## a-Ge₀.₉Hf₀.₁O₂–single-layer MoS₂ interface
ML-r²SCAN with hybrid band edges results
remark: a learned potential made the glass; this method failed a lab check
conduction-edge offset (Ge₀.₉Hf₀.₁O₂ relative to MoS₂): 0.90 eV

## a-Sc₀.₇Ga₀.₃O₁.₅–4H-SiC interface
ML-r²SCAN with hybrid band edges results
remark: a learned potential made the glass; this method failed a lab check
conduction-edge offset (Sc₀.₇Ga₀.₃O₁.₅ relative to 4H-SiC): 0.36 eV

## a-B₀.₆Ta₀.₄O₁.₉–SiGe interface
ML-r²SCAN with hybrid band edges results
remark: a learned potential made the glass; this method failed a lab check
conduction-edge offset (B₀.₆Ta₀.₄O₁.₉ relative to SiGe): 1.41 eV

## a-Sc₀.₇Tb₀.₃O₁.₅–single-layer MoSe₂ interface
ML-r²SCAN with hybrid band edges results
remark: a learned potential made the glass; this method failed a lab check; 4f levels left out
conduction-edge offset (Sc₀.₇Tb₀.₃O₁.₅ relative to MoSe₂): 2.73 eV

## amorphous Nb0.9Sm0.1O1.75N0.44 on 4H-SiC
ML-r²SCAN with hybrid band edges results
remark: a learned potential made the glass; this method failed a lab check; 4f levels left out
conduction-edge offset (Nb₀.₉Sm₀.₁O₁.₇₅N₀.₄₄ relative to 4H-SiC): -0.63 eV

## a-La₀.₆Ba₀.₄O₀.₇₉N₀.₃₄–GaN interface
ML-r²SCAN with hybrid band edges results
remark: a learned potential made the glass; this method failed a lab check
conduction-edge offset (La₀.₆Ba₀.₄O₀.₇₉N₀.₃₄ relative to GaN): 0.19 eV

## a-Al₀.₅Ge₀.₅S₁.₂₇N₀.₃₂–GaN interface
ML-r²SCAN with hybrid band edges results
remark: a learned potential made the glass; this method failed a lab check
conduction-edge offset (Al₀.₅Ge₀.₅S₁.₂₇N₀.₃₂ relative to GaN): 1.44 eV

## a-GeSiO₄–4H-SiC interface
ML-r²SCAN with hybrid band edges results
remark: a learned potential made the glass; this method failed a lab check
conduction-edge offset (GeSiO₄ relative to 4H-SiC): 1.32 eV